Surrogate-model predictions

ML-estimated DFT-HSE06 run on monoclinic ZrO2 (space group P21/c), Mg on Zr's site next to Nb on Zr's site (remark: shallow levels aren't counted) finished: (-1/-2) defect level above the top of the valence band = 4.24 eV
ML-estimated DFT-HSE06 run on cubic indium(III) oxide, complex formed by an interstitial Mn atom and an interstitial vanadium atom (remark: shallow levels aren't counted) finished: (+4/+3) defect level above the top of the valence band = 1.26 eV
ML-estimated DFT-HSE06 run on monoclinic hafnia (space group P2₁/c, no. 14), Si–C defect pair (Si_Hf–Cᵢ) (remark: shallow levels aren't counted) finished: (+2/+1) defect level above the top of the valence band = 3.27 eV
ML-predicted DFT-HSE06 run on monoclinic IGZO (space group P2/m, no. 10), As–W defect pair (As_In–W_Ga), ordered alloy phase (remark: shallow levels aren't counted) finished: (+2/+1) defect level above the top of the valence band = 2.66 eV
ML-predicted DFT-HSE06 run on fluorite calcium fluoride, I–Na defect pair (I_F–Naᵢ) (remark: shallow levels aren't counted) finished: (+4/+3) defect level above the top of the valence band = 0.46 eV
ML-DFT-HSE06 run on wurtzite AlN (space group P63mc), C on N's site next to interstitial Na (remark: shallow levels aren't counted) finished: (+2/+1) defect level above the top of the valence band = 0.07 eV
surrogate DFT-HSE06 run on ceria (cerium dioxide) (space group Fm3̄m, no. 225), W–N defect pair (W_Ce–Nᵢ) (remark: shallow levels aren't counted) finished: (+1/0) defect level above the top of the valence band = 2.88 eV
surrogate DFT-HSE06 run on alpha-quartz silica (space group P3₂21, no. 154), P–vacancy defect pair (P_O–V_O) (remark: shallow levels aren't counted) finished: (+1/0) defect level above the top of the valence band = 4.01 eV
surrogate DFT-HSE06 run on rutile germania, complex formed by a Ca atom occupying a Ge lattice site and an interstitial vanadium atom (remark: shallow levels aren't counted) finished: (+1/0) defect level above the top of the valence band = 2.86 eV
ML-DFT-HSE06 run on wurtzite gallium nitride, As–Co defect pair (As_N–Coᵢ) (remark: shallow levels aren't counted) finished: (+2/+1) defect level above the top of the valence band = 1.43 eV
surrogate DFT-HSE06 run on 4H-silicon carbide, Pd–Na defect pair (Pd_Si–Naᵢ) (remark: shallow levels aren't counted) finished: (+1/0) defect level above the top of the valence band = 0.66 eV
surrogate DFT-HSE06 run on wurtzite zinc oxide, Nb–Y defect pair (Nb_Zn–Y_Zn) (remark: shallow levels aren't counted) finished: (+2/+1) defect level above the top of the valence band = 2.42 eV
ML-estimated DFT-HSE06 run on diamond cubic silicon, Ca–Pt defect pair (Ca_Si–Pt_Si) (remark: shallow levels aren't counted) finished: (0/-1) defect level above the top of the valence band = 0.93 eV
estimated DFT-HSE06 run on cubic boron arsenide (space group F4̄3m, no. 216), P–Sc defect pair (P_B–Sc_B) (remark: shallow levels aren't counted) finished: (+1/0) defect level above the top of the valence band = 1.27 eV
ML-predicted DFT-HSE06 run on monoclinic HZO (space group Pc, no. 7), Ge–Mn defect pair (Ge_Hf–Mnᵢ), ordered alloy phase (remark: shallow levels aren't counted) finished: (+3/+2) defect level above the top of the valence band = 2.28 eV
surrogate DFT-HSE06 run on beta-gallium(III) oxide (space group C2/m, no. 12), As–Zr defect pair (As_Ga–Zr_Ga) (remark: shallow levels aren't counted) finished: (+3/+1) defect level above the top of the valence band = 2.49 eV